Estimates, from a fitted model

Columns: ML-estimated bulk modulus [GPa]; ML-estimated formation enthalpy [eV/atom]; ML-estimated Debye temperature [K]; ML-estimated indentation hardness [gigapascals]; ML-estimated coefficient of thermal conductivity [W/(cm K)]
NaEr3Br10 = 17.9 -2.1 140 0.77 0.0058
NiSnO3 = 185 -1.7 510 8.1 0.10
Fe6Ge = 143 -0.06 390 4.82 0.20
V2FeSe6 = 40.6 -0.64 210 2.04 0.034
Sr0.34Ca1.66GeO4 = 91 -2.9 460 5.7 0.031
Au0.17Pt0.83Te2 = 61 -0.26 200 1.77 0.041
SbIr2 = 214 -0.07 230 7.3 0.11
HfNb13AlGa3C10 = 212 -0.64 530 4.40 0.12
Mg3Sb1.9Te0.1 = 40.2 -0.51 230 0.66 0.015
AlCr2Cd2P3O12 = 93 -2.4 440 8.7 0.025
Ta2Cr4Pd2ZnO14 = 197 -2.2 490 14.0 0.034
Ba2NI = 36.0 -1.3 160 2.21 0.011
Ru4Cu2O (Fd-3m) = 244 -0.16 360 5.2 0.20
Yb0.94As0.06Te = 47.1 -1.7 190 1.91 0.015
Se3V = 40.8 -0.62 210 1.92 0.017
ErLuO3 = 161 -3.9 390 8.5 0.035
Sc1.002Fe0.0029Cu0.0002HO2 = 101 -2.9 590 5.8 0.074
Nb0.3B2Mo0.7 = 282 -0.50 740 21.8 0.51
MnNi6Ge10S2O16 = 102 -1.4 370 6.4 0.035
YbMn4Al8 = 99 -0.31 470 6.9 0.12
TiO1.98S0.02 (P1) = 205 -3.2 700 8.1 0.045
La0.6Bi0.5Mn0.5Fe0.4O3.09 = 122 -2.4 370 7.0 0.018
POF = 9.3 -2.2 220 2.27 0.036
NB3 = 181 -0.51 1200 29.6 0.66
Cu2EuGe1.13Si0.87 = 85 -0.50 290 4.79 0.26
Ti3Si0.22Ge0.78C2 = 181 -0.9 730 2.91 0.34
Ti0.8Sb0.2Ni1.52Al5 = 113 -0.46 520 8.1 0.17
YInCd0.04Tl0.96 = 63 -0.51 190 1.63 0.14
CrO0.99Pt0.01Cl (Pmmn) = 28.2 -1.9 330 5.2 0.11
Tb5GaO9 = 153 -3.6 410 8.9 0.033
RuS = 185 -0.44 410 6.5 0.17
MgGeAs2 = 63 -0.34 300 5.5 0.08